amorphous SnO2 on InGaAs2 by ML-r2SCAN with hybrid band edges (remark: a learned potential made the glass; this method failed a lab check) => conduction-edge offset (barrier for electrons) -0.5 eV
a-Y0.9Gd0.1O1.5 on a GaN substrate by ML-r2SCAN with hybrid band edges (remark: a learned potential made the glass; this method failed a lab check) => conduction-edge offset (barrier for electrons) 1.3 eV